Estimates, from a fitted model

For each compound: ML-estimated volume per atom [Å³]; ML-estimated bulk modulus K [GPa]; ML-estimated thermal conductivity [W/(m K)]; ML-estimated linear thermal expansion coefficient [10⁻⁶/K]; ML-estimated formation enthalpy [eV/atom]
Na6ZnGe2 = 26.4 23.0 1.14 36 -0.21
Ga4Ti = 16.42 89 30.2 16 -0.33
LuCs3H8F6 = 16.74 15.8 0.89 32 -1.86
CaZn2As2O8 = 13.77 67 1.95 7.6 -2.00
Sc6Cr5O15F3 = 10.62 174 4.40 8 -3.26
AlGaCaO4 = 13.40 93 3.77 7.1 -3.04
Cd2As = 23.9 58 1.70 18 -0.09
rhombohedral Eu2.8Ca11.2Si19 [R-3c] = 22.7 60 3.84 14 -0.54